Task: estimate the ML-r2SCAN+D4 result for monoclinic ErSc3Hf5Ge8Se24 (Cm) (remark: 4f moments left out).
Answer: magnetic moment 0.000 μB/atom

Q: What does ML-r2SCAN+U give for trigonal InCrMo2O8 (P-3m1)?
A: The magnetic moment is 0.001 μB/atom.